Task: estimate the ML-HSE06+SOC result for Al0.125Ga0.875As0.375Sb0.625/In0.125Al0.875As on In0.125Ga0.875As(110) (remark: this method failed a lab check).
Answer: valence-band edge of Al0.125Ga0.875As0.375Sb0.625 above that of In0.125Al0.875As 1.20 eV

Q: What does ML-r2SCAN+rVV10 give for amorphous P11As4Te85 (remark: a learned potential made the glass)?
A: The density ρ is 5.49 g/cc.

Task: estimate the ML-r2SCAN result for amorphous Co76P16Mo3B5 (remark: a learned potential made the glass; the modulus is about 15% above a fully relaxed glass's).
Answer: elastic modulus (E) 165 GPa

Q: What does ML-r2SCAN give for Cu2InHoSe4 (copper indium holmium selenide) (I-42m)?
A: The hole effective mass mp* is 0.99 m_0.